Estimated by a model fitted to DFT

| crystal | space group | system | method | remark | result |
|---|---|---|---|---|---|
| 4H-SiC | P63mc | complex of a P_Si substitution and a Ni_i interstitial | ML-predicted HSE06 | shallow levels aren't counted | depth of the +2/+1 level below the CBM 2.69 eV |
| zinc-blende SiGe | F-43m | nearest-neighbour configuration of one B atom in place of a host Si atom and the Al-on-Ge substitution, an ordered alloy | ML-estimated HSE06 | shallow levels aren't counted | depth of the 0/-2 level below the CBM 0.93 eV |
| hafnon, HfSiO4 | - | one Na atom in an interstitial position in the first coordination shell of substitutional B on the Si site | ML-estimated HSE06 | shallow levels aren't counted | +1/0 transition level relative to the CBM (downward) 6.45 eV |
| rhombohedral LaAlO3 | R-3c | Be substituting for La with Si on the Al sublattice as its nearest neighbour | estimated HSE06 | shallow levels aren't counted | transition level below conduction band (+3/+2) 5.16 eV |
| α-Al2O3 | R-3c | nearest-neighbor pair of interstitial iron and titanium on the aluminum site | ML-predicted HSE06 | shallow levels aren't counted | +2/+1 level below the conduction band minimum 4.83 eV |
| monoclinic HfO2 | P21/c | nearest-neighbour pair of interstitial Hf and a single Cu interstitial | ML-estimated HSE06 | shallow levels aren't counted | +4/+3 thermodynamic level below the CBM 2.36 eV |
| zinc-blende GaAs | F-43m | nearest-neighbor pair of a Se_As substitution and Fe in place of one Ga atom | surrogate HSE06 | shallow levels aren't counted | energy of the +1/0 transition below the conduction band bottom 1.29 eV |
| β-Ga2O3 | - | Li in place of one Ga atom paired with a vacancy on the Ga site | ML-predicted HSE06 | shallow levels aren't counted | transition level below conduction band (+1/0) 2.73 eV |
| diamond cubic Si | - | extra Si atom between lattice sites as a nearest neighbour of one C atom in an interstitial position | estimated HSE06 | shallow levels aren't counted | distance of the +1/0 level below the conduction band 0.57 eV |
| Hf0.5Zr0.5O2 in hafnia's polar orthorhombic form, with Hf and Zr in alternate (001) planes | - | extra, interstitial Co atom paired with an O_i interstitial | ML-predicted HSE06 | shallow levels aren't counted | E_C − ε(-1/-2) 1.12 eV |
| hexagonal GaN | - | Cd substituting for Ga next to a La atom occupying a Ga site | ML-predicted HSE06 | shallow levels aren't counted | ε(0/-1) measured down from the conduction band edge 2.43 eV |
| wurtzite AlN | - | beryllium atom at an interstitial site beside a germanium atom occupying an aluminum site | estimated HSE06 | shallow levels aren't counted | depth of the +1/-1 level below the CBM 1 eV |